Estimates for ideal, clean interfaces

At the ML-predicted r²SCAN+rVV10 level, P21/c Pd7Se2(001) on Pnma Ir2Si(100) shows a work of separation of 3.37 J/m².

According to ML-predicted r²SCAN+rVV10, NaCl-type KH(110) on top of B3 BeTe(110) has a work of separation of 1.13 J/m².